Estimates, from a fitted model

For each compound: ML-estimated energy gap [eV]; ML-estimated thermal conductivity κ [W/(m K)]; ML-estimated bulk modulus [GPa]
Lu0.6Ho0.4VO4: 3.66 6.5 140
Li0.62Cu1.38ZnSnS4: 1.71 2.30 63
GeSe0.01Te0.99: 0.64 1.73 36.3
LiV0.75As0.25CuO4: 2.27 2.33 86
Sc1.7Al0.3MnSe4: 1.83 2.44 66
Ca1 S8 V6: 0.10 3.27 95
ZrS0.91Se1.09 [No. 164]: 1.37 6.3 36.8
CsCo0.5Sn0.5I3: 1.66 0.330 13.4
Li2O0.9S0.1: 5.92 9.7 69
Li2SnMo0.3W0.7O6: 3.51 3.00 111
Sn0.1Pb0.9S: 0.51 1.09 50
Ga5 Li1 S8: 3.46 2.81 45.4
K2 Rb3 S6: 2.36 0.92 16.8
Rb4Sc2O5 [C2/c]: 4.21 1.57 51
Al1 Br4 Rb1: 5.75 0.495 9.6
Sr2SiTe1.95Se0.05S2 [P21/m]: 2.12 0.84 36.7
Ba2CoAg1.9K0.1Se2O2: 1.46 1.16 60
Ca2 O6 Ta1 Zn1: 4.34 2.44 155
Au0.95Bi0.05Cl: 2.45 0.53 19.0
Zn0.6Ga2Mg0.4O4 [No. 227]: 4.72 7.7 194
Cs0.94Tl0.06PrS2: 3.28 1.17 40.8
Zn0.3Cd0.7In2S4: 2.39 2.60 75
K1.5Li0.5CdGeS4: 3.12 1.05 29.0
RuSi0.33Ge0.67: 0.21 5.6 188
Ag3OCl0.15I0.85: 1.29 0.344 52
B1 Eu1 O8 V2 [No. 141]: 3.05 4.33 115
Cs1 Li3 Na10 S13 Ti3: 2.65 1.20 24.9
GaSb0.16As0.84: 1.01 11.5 71
C4 Ca2 In1 Li1 N8: 3.81 3.34 71
Ga1.5Ag0.5S2.1: 2.77 1.67 62
Lu7 Rb1 Se11: 1.82 1.67 49.3
Li2PtSe3: 1.03 1.61 44.3